Estimated by a model fitted to DFT

MoSi2(101) on AlB2-type YSi2(10-11) was studied in surrogate r²SCAN+rVV10, where its work of separation per unit area equals 2.09 J/m². Within surrogate r²SCAN+rVV10, PtS(101) on ScN(100) is found to have a work of separation per unit area of 1.07 J/m².